1. Ca8Mg3Ag2Pd10 in Cm: ML-r²SCAN hyperbolic bandwidth 0.000 eV
2. ScNiAs in P-6m2: ML-r²SCAN hyperbolic bandwidth 0.000 eV
3. Ca6Co2Ga in Immm: ML-r²SCAN hyperbolic bandwidth 0.000 eV
4. Ba5In4 in P-62m: ML-r²SCAN hyperbolic bandwidth 0.000 eV
5. Ba2Rh5Sn4 in P21/c: ML-r²SCAN hyperbolic bandwidth 0.000 eV
6. Y6BiSb2Se3 in C2/m: ML-r2SCAN+rVV10 hyperbolic bandwidth 0.000 eV
7. CaMg4Ga8 in I4/mmm: ML-r²SCAN hyperbolic bandwidth 0.000 eV
8. Hf4GeSb7 in Pm: ML-r²SCAN hyperbolic bandwidth 0.000 eV